Estimates from a network trained on simulations (not first-principles results):

tetragonal Eu5 Ge3 (I4/mcm, #140) / ML-DFT (r2SCAN) / average linear thermal expansion coefficient at room temperature 15.2 ×10⁻⁶ K⁻¹
Pt4Co3Ge (I4/mmm) / ML-DFT (r2SCAN) / plasma energy 4.48 eV
orthorhombic O4 Rh1 Se1 (Cmmm, #65) / ML-DFT (r2SCAN) / predicted band-gap energy 0.00 eV
GdWO4 (C2/c) / ML-DFT (r2SCAN) / B0 164 GPa
(Al₂O₃)₀.₃₀₇(TeO₂)₀.₅₄₉(TiO₂)₀.₁₄₄ glass / ML-r2SCAN with HSE06's shift (remark: a learned potential made the glass; this method failed a lab check) / predicted Tauc band gap 3.89 eV
monoclinic F4 Ge1 (P2₁/c, #14) / ML-DFT (r2SCAN) / ε_inf 2.07
triclinic Ca2 Mg5 Sr5 Te12 (P1̄, #2) / ML-r2SCAN+rVV10 (remark: without LO-TO splitting) / ω_max(Γ) 277 cm-1
NiSb/4H-SiC(0001̄) interface / ML-r2SCAN with HSE06 band edges (remark: this method failed a lab check) / n-type barrier height 1.52 eV
(SnO₂)₀.₃₉₇(Ga₂O₃)₀.₁₉₉(ZnO)₀.₂₇₈(In₂O₃)₀.₁₂₆ glass / ML-r2SCAN+rVV10 (remark: a learned potential made the glass) / Young's modulus 115 GPa
trigonal C1 Ga2 O1 Ti4 (P3̄m1, #164) / ML-DFT (r2SCAN) / formation energy per atom -1.24 eV/atom
hexagonal Ca1 Ga1 Rh4 Ti2 (P6̄c2, #188), (0001) facet / ML-RPBE / RPBE ΔE_ads(*H) -0.57 eV
Al₀.₆₆Si₀.₃₄O₁.₅₂₄N₀.₀₉₇ glass / ML-hybrid DFT (HSE06) (remark: a learned potential made the glass) / predicted bandgap with tail states 4.87 eV
SbO(VO4) (C2/c) / ML-DFT (r2SCAN) / me* 1.54 m₀
cubic Al1 Co8 Ga3 Ta4 (Pm3̄m, #221) / ML-DFT (r2SCAN) / shear modulus μ 110 GPa
Pb₀.₅Sr₀.₅ZrO₃/Ba₀.₅Sr₀.₅Zr₀.₇₅Sn₀.₂₅O₃ heterojunction on LaScO₃(001) / an ML model of a dielectric-dependent hybrid with spin–orbit coupling (remark: this method failed a lab check) / CBO (Ba₀.₅Sr₀.₅Zr₀.₇₅Sn₀.₂₅O₃ relative to Sr₀.₅Pb₀.₅ZrO₃) 0.44 eV
tetragonal Ba1 Ni6 P2 (P4/mmm, #123), (1 0 1) facet / ML-DFT (r2SCAN) / electron work function 3.95 eV
two-layer NiS / ML-r2SCAN+rVV10 (remark: this method failed a lab check) / work of separation 0.454 J/m2
Fm3̄m Cu(100)/Pnma LaGaO₃(001) contact / ML-r2SCAN+rVV10 with HSE06 band edges (remark: this method failed a lab check) / n-type barrier height 1.99 eV
amorphous Ta21Ge7Se72 / ML-r2SCAN+rVV10 (remark: a learned potential made the glass) / Young's modulus 26.0 GPa
triclinic B1 Ni2 O6 V1 (P1̄, #2), (1 0 0) facet / ML-DFT (r2SCAN) / E_vac − E_VBM 6.66 eV
tetragonal F1 H2 Hg1 Rb1 (P4/mmm, #123) / ML-DFT (r2SCAN) / me* 0.30 m₀
amorphous Al59Ni23Zn9Si9 oxide / ML-r2SCAN+rVV10 (remark: a learned potential made the glass) / Young's modulus 130 GPa
BaSrAl6Pd (Pmma) / ML-DFT (r2SCAN) / plasma energy 3.45 eV
tetragonal Ba2 La1 N3 Si2 Y2 (I4/mmm, #139) / ML-DFT (r2SCAN) / B0 72 GPa